ML estimates for real and hypothetical materials.

[ML-r2SCAN] Y10Mg2AlZn13Pd2 in I4/mmm: maximum Drude plasma frequency = 2.93 eV
[ML-r2SCAN+U shifted to the HSE06 gap] ScB2Sb3P6O24 in P2_1/m: reciprocal dispersive power = 41.5
[ML-r2SCAN+rVV10] CaIn2Te4 in I-4, absolute temperature 300 K: κph with boundary scattering for 100 nm grains = 0.55 W/mK
[ML-r2SCAN] SbMg6Al in Amm2: cohesive energy = 2.11 eV per atom
[ML-r2SCAN] YTa6B6 in Pbca: Re εr at 633 nm wavelength = 5.4
[ML-r2SCAN+rVV10] C4H6N2O7SBa in P-1: universal elastic anisotropy index = 3.6
[ML-r2SCAN shifted to the HSE06 gap] Rb6FeH8 in Fm-3m: zero-frequency electronic refractive index = 1.67
[ML-r2SCAN+rVV10] Hg2SiGeAs4 in I-4: ratio of bulk modulus to shear modulus = 2.09
[ML-HSE06] BaSn2O5 in P-1, (001) facet, from the bulk band edges: CBM depth below vacuum = 3.32 eV
[ML-r2SCAN] ZrPd6Ag in P4/mmm: position of the lowest plasmon resonance = 8.5 eV
[ML-r2SCAN+rVV10] SnGe2O5 in P-3: SOC-corrected formation energy = -1.65 eV per atom
[ML-r2SCAN] Zn5GeP in P4/mmm: DOS(EF) = 0.245 per eV per atom